These calculated values have been blurred a little, so none is exact

Crystal & Symmetry & System & Method & Remark & Result \\
\hline
corundum (Al2O3) & - & Si–O defect pair (Si_Al–O_i) & approximate DFT-HSE06 & - & (+2/+1) CTL above the VBM 0.19 eV \\
HfO2 & Pca21 & Al on Hf's site next to Al on Hf's site & approximate DFT-HSE06 & the host may rearrange around Al_Hf–Al_Hf(0) & (0/−2) CTL above the VBM 1.48 eV \\